orthorhombic Co₈PdZnB₆ [Pmmm] by ML-DFT (r2SCAN) -> SOC-corrected cohesive energy 5.16 eV atom⁻¹
monoclinic RbCs₂I₈ [C2/m] by ML-DFT (r2SCAN) -> SOC-corrected cohesive energy 1.95 eV atom⁻¹
orthorhombic MgRh₂Pt [Imma] by ML-DFT (r2SCAN) -> SOC-corrected cohesive energy 4.72 eV atom⁻¹
monoclinic PtY₄O₂S [P2/m] by ML-DFT (r2SCAN) -> SOC-corrected cohesive energy 6.19 eV atom⁻¹
triclinic C₈H₃Cl₂CuNO₄ [P1̄] by ML-r2SCAN+rVV10 -> SOC-corrected cohesive energy 5.23 eV atom⁻¹
trigonal K₃LiMo₂O₈ [P3̄m1] by ML-DFT (r2SCAN) -> SOC-corrected cohesive energy 5.05 eV atom⁻¹
BaSb2N [C2/m] by ML-r2SCAN+rVV10 -> SOC-corrected cohesive energy 3.81 eV atom⁻¹
monoclinic CsY₃Cu₂I₁₂ [Cc] by ML-r2SCAN+rVV10 -> SOC-corrected cohesive energy 3.28 eV atom⁻¹
rhombohedral LiCrBr₆ [R3̄m] by ML-r2SCAN+rVV10 -> SOC-corrected cohesive energy 2.53 eV atom⁻¹
tetragonal Ca₂ScNd₄Al₃ [P4̄m2] by ML-DFT (r2SCAN) -> SOC-corrected cohesive energy 3.68 eV atom⁻¹
PmTaBr8 [P21/c] by ML-r2SCAN+rVV10 -> SOC-corrected cohesive energy 3.72 eV atom⁻¹
orthorhombic Ca₃InAlSn₂ [Imm2] by ML-DFT (r2SCAN) -> SOC-corrected cohesive energy 3.22 eV atom⁻¹
tetragonal Er₂ReO₅ [I4/m] by ML-DFT (r2SCAN) -> SOC-corrected cohesive energy 6.85 eV atom⁻¹
ScZrCu2 [P4/mmm] by ML-DFT (r2SCAN) -> SOC-corrected cohesive energy 4.54 eV atom⁻¹
monoclinic Lu₂Ti₁₅Bi₃Te₅ [C2] by ML-r2SCAN+rVV10 -> SOC-corrected cohesive energy 4.46 eV atom⁻¹
orthorhombic Sc₂ZrO₅ [Pnma] by ML-DFT (r2SCAN) -> SOC-corrected cohesive energy 7.10 eV atom⁻¹
hexagonal Ba₄Au₃Ge₅ [P6̄m2] by ML-DFT (r2SCAN) -> SOC-corrected cohesive energy 3.87 eV atom⁻¹
trigonal Ta₃O₂Se₄ [P3m1] by ML-r2SCAN+rVV10 -> SOC-corrected cohesive energy 5.97 eV atom⁻¹
monoclinic CsKInBi [P2₁/m] by ML-r2SCAN+rVV10 -> SOC-corrected cohesive energy 1.99 eV atom⁻¹
Y2TiIr3Si4 [P-4m2] by ML-DFT (r2SCAN) -> SOC-corrected cohesive energy 6.08 eV atom⁻¹
monoclinic AuSb(PO₄)₂ [C2/m] by ML-DFT (r2SCAN) -> SOC-corrected cohesive energy 4.68 eV atom⁻¹
tetragonal SrZn₄CdAu₂Se₇ [I4₁/amd] by ML-r2SCAN+rVV10 -> SOC-corrected cohesive energy 3.17 eV atom⁻¹
orthorhombic AuZnTe₂ [Pccm] by ML-r2SCAN+rVV10 -> SOC-corrected cohesive energy 2.67 eV atom⁻¹
Ag6Sb2PAu3 [C2/m] by ML-r2SCAN+rVV10 -> SOC-corrected cohesive energy 3.21 eV atom⁻¹
trigonal Sc₈Au₂C₃N₃ [P3̄m1] by ML-DFT (r2SCAN) -> SOC-corrected cohesive energy 5.97 eV atom⁻¹
cubic MnCo₄Sn₂Ru [F4̄3m] by ML-DFT (r2SCAN) -> SOC-corrected cohesive energy 4.25 eV atom⁻¹
tetragonal PdPt₆Cu [P4/mmm] by ML-DFT (r2SCAN) -> SOC-corrected cohesive energy 4.94 eV atom⁻¹
Ga4Pd2Cr [I4/m] by ML-DFT (r2SCAN) -> SOC-corrected cohesive energy 3.58 eV atom⁻¹
cubic K₆BaH₈ [Fm3̄m] by ML-r2SCAN+rVV10 -> SOC-corrected cohesive energy 2.14 eV atom⁻¹
orthorhombic Ba₅TaRb₄F₂ [Amm2] by ML-DFT (r2SCAN) -> SOC-corrected cohesive energy 2.76 eV atom⁻¹
YMgPdSn2 [I-4m2] by ML-DFT (r2SCAN) -> SOC-corrected cohesive energy 3.79 eV atom⁻¹
VCr2Ir [Ama2] by ML-DFT (r2SCAN) -> SOC-corrected cohesive energy 4.78 eV atom⁻¹